ML estimates for materials that may not exist (not simulated directly).

Cu2HgSiS4 [Pmn21], point defect Sc(Cu) | ML-hybrid DFT (HSE06) (remark: further charges may be stable) | (+/0) charge transition level above the VBM: 1.43 eV
In2GeSe4 [P4/nnc], point defect H(i) | ML-hybrid DFT (HSE06) (remark: further charges may be stable) | (+/0) charge transition level above the VBM: 0.91 eV
terbium selenide (Tb2Se3) [Fddd], point defect V(Tb) | ML-r2SCAN+rVV10 with HSE06 band edges (remark: further charges may be stable; 4f levels left out) | (+/0) charge transition level above the VBM: 0.46 eV
C8H7BrClNO [P21/c], point defect P(O) | ML-r2SCAN+rVV10 with HSE06 band edges (remark: further charges may be stable) | (+/0) charge transition level above the VBM: 1.11 eV
La2Zr2O7 pyrochlore, point defect V(Zr) | ML-hybrid DFT (HSE06) (remark: further charges may be stable) | (+/0) charge transition level above the VBM: 1.67 eV
Cd3Se2S [Cc], point defect Ag(Cd) | ML-r2SCAN+rVV10 with HSE06 band edges (remark: further charges may be stable) | (+/0) charge transition level above the VBM: 0.09 eV
Ba2YSbO6 [Fm-3m], point defect Mn(Sb) | ML-hybrid DFT (HSE06) (remark: further charges may be stable) | (+/0) charge transition level above the VBM: 0.37 eV
yttrium molybdenum nitride (YMoN3) [C2/c], point defect Mo(i) | ML-r2SCAN with HSE06 band edges (remark: further charges may be stable) | (+/0) charge transition level above the VBM: 2.25 eV